Formula & Space group & Case & Theory & Remark & Result \\
\hline
non-crystalline Ga₂₁Ge₁₅Te₁₃Se₅₁ (at.%) & - & - & ML-r2SCAN+D3 & a learned potential made the glass & estimated gap without tail states 1.53 eV \\
amorphous Si75Mg21Al4 oxide & - & - & ML-r2SCAN+rVV10 & a learned potential made the glass & density 2.42 g/cm³ \\
LaCuHf₂N₄ & Cmcm & vanadium atom occupying a Hf lattice site & ML-HSE06 hybrid DFT & further charges may be stable & transition level above valence band (+1/0) 0.14 eV \\
Sr₄Fe₆Te₃Se₄S₃ & Pbam & (010) surface plane, from the bulk band edges & ML-HSE06 hybrid DFT & - & ionization energy 4.71 eV \\
Lu₃Hf₆In₂Ga₄Ni₉Bi₃ & Imm2 & - & ML-HSE06 with spin-orbit coupling & - & estimated band gap 0.37 eV \\
LiCu₂Ge & Fm3̄m & (110) surface plane & ML-r2SCAN meta-GGA & - & surface energy 0.96 J/m2 \\
MgLa₂RhO₆ & P2₁/c & - & ML-HSE06 hybrid DFT & - & electronic permittivity 5.38 \\
Cd(0001)/HfSe₂ monolayer & - & - & ML-r2SCAN+rVV10 with HSE06 band edges & this method failed a lab check & electron barrier 0.18 eV \\
Ba₂Co₄SiGe₃ & Cmcm & - & ML-r2SCAN meta-GGA & - & phonon-limited resistivity at 300 K 52 μΩ cm \\
ZrU₆Ni₁₄Sn₈Ge₆ & Immm & - & ML-r2SCAN meta-GGA & - & plasma frequency 1.54 eV \\
C₁₈H₃₀F₂O₂P₂ & P6₃/mmc & - & ML-r2SCAN+rVV10 & - & hole mass 8.4 m_e \\
Si solute in hcp Co at 600 K & - & - & ML-r2SCAN meta-GGA & - & free energy of segregation to grain boundaries -0.26 eV \\